Machine-learning estimates, not calculations

NaYS2(0001) on a BaCu4S3(010) substrate; ML-predicted r²SCAN+rVV10; ideal work of separation (W_sep) 1.08 J/m²
α-W(100) on a La2O2Te(101) substrate; ML-predicted r²SCAN+rVV10 (remark: this method failed a lab check: work of separation); ideal work of separation (W_sep) 1.41 J/m²
Mo3Si(111) on a Hf3Al3C5(0001) substrate; ML-predicted r²SCAN+rVV10; ideal work of separation (W_sep) 3.8 J/m²
P4/mmm MnIr(101) on P63mc BeO(0001)A; ML-predicted r²SCAN+rVV10 (remark: this method failed a lab check: work of separation); ideal work of separation (W_sep) 2.24 J/m²
NiS(11-20) on a SiO2(100) (P41212) substrate; ML-predicted r²SCAN+rVV10 (remark: this method failed a lab check: work of separation); ideal work of separation (W_sep) 1.28 J/m²
TaNi2(112) on a β-W(100) substrate; ML-predicted r²SCAN+rVV10; ideal work of separation (W_sep) 5.46 J/m²
Rh2P(111) on a LaGa2(10-11) substrate; ML-predicted r²SCAN+rVV10; ideal work of separation (W_sep) 2.39 J/m²
NiGe(011) on a Pd7Se4(010) substrate; ML-predicted r²SCAN+rVV10; ideal work of separation (W_sep) 2.41 J/m²